ML estimates for materials that may not exist (not simulated directly).

With ML-r2SCAN+rVV10, we obtain for titanium nickel tin (110)/Ag2ZnSiO4 (010) (remark: this method failed a lab check) a work of separation of 2.45 J/m². With ML-r2SCAN+rVV10, we obtain for strontium nitride iodide (0001)/copper dialuminide (211) (remark: this method failed a lab check) a work of separation of 0.35 J/m². Calculations on R-3m LiPb(11-20) on P3121 Se(10-10) with ML-r2SCAN+rVV10 (remark: this method failed a lab check) yield a work of separation of 0.94 J/m². With ML-r2SCAN+rVV10, we obtain for lutetium phosphate (100)/barium orthostannate (001) (remark: this method failed a lab check) a work of separation of 0.77 J/m².